Estimates for ideal, clean interfaces

We ran ML-predicted r2SCAN+rVV10 on orthorhombic CaAg(001)/hexagonal MgB₂(0001) and found that its work of separation is 2.93 J/m².
When tetragonal CsN₃(100)/hexagonal ZnS(101̄0) [4H polytype] is calculated with ML-predicted r2SCAN+rVV10, the work of separation is 0.5 J/m².
We ran ML-predicted r2SCAN+rVV10 on cubic CaS(100)/orthorhombic BaCl₂(001) and found that its work of separation is 0.49 J/m².
We ran ML-predicted r2SCAN+rVV10 on anti-ThCr2Si2-type Gd₂BiO₂(101)/hexagonal NbN(101̄0) and found that its work of separation is 1.41 J/m².
We ran ML-predicted r2SCAN+rVV10 on bcc V(100)/tetragonal FeF₂(001) (remark: this method failed a lab check: work of separation) and found that its work of separation is 2.45 J/m².
We ran ML-predicted r2SCAN+rVV10 on cubic Ir(111)/cubic CuI(110) (remark: this method failed a lab check: work of separation) and found that its work of separation is 1.37 J/m².
When hexagonal ScB₂(0001)/tetragonal Sn(110) is calculated with ML-predicted r2SCAN+rVV10, the work of separation is 2.66 J/m².
We ran ML-predicted r2SCAN+rVV10 on cubic Cu₃TaSe₄(110)/cubic BaSe(100) and found that its work of separation is 0.63 J/m².